Learned estimates of DFT results for possibly hypothetical materials (not first-principles results)

Compound	Space group	Theory	Static dielectric constant κ
orthorhombic MgZn2Se3	#36	ML-DFT-r2SCAN	8.3
monoclinic Na5PuSe6	#12	ML-r2SCAN and HSE06	12.7
Ca2HfSnO6	P21/c	ML-DFT-r2SCAN	20.1
orthorhombic Cs2HgCl4	#62	ML-r2SCAN and r2SCAN+rVV10	7.7
orthorhombic FeTa2S6	#38	ML-r2SCAN+rVV10 and PBEsol+U	17.8
monoclinic NaTiIn2CoCl3F6	#12	ML-r2SCAN+U and HSE06	21.0
orthorhombic Ti3Mn4SiO11	#29	ML-r2SCAN+rVV10	19.4
orthorhombic NdYSc2O6	#26	ML-DFT-r2SCAN	25.8
rhombohedral CaV2SeO6	#146	ML-r2SCAN+U and HSE06	17.2
trigonal AlSiCN	#156	ML-DFT-r2SCAN	9.1
orthorhombic EuAl2S4	#66	ML-r2SCAN and HSE06	8.2
orthorhombic Sr5Al6O14	#36	ML-DFT-r2SCAN	9.0
triclinic PdPo7O16	#2	ML-DFT-r2SCAN	50.3
monoclinic Ba2CrAs2IrO13	#15	ML-r2SCAN+U and HSE06	13.9
Mg2Sn2As3P	C2	ML-r2SCANh	11.1
ZrTi2O6	Pnma	ML-DFT-HSE06	44.1